formula; symmetry; theory; C_abs/V of a small sphere in water (400–700 nm) [μm²/μm³]
trigonal Mo₂Sr₉Sc₃; No. 164; ML-r²SCAN; 35.2
NiPtCaAl; F-43m; ML-r²SCAN; 24.5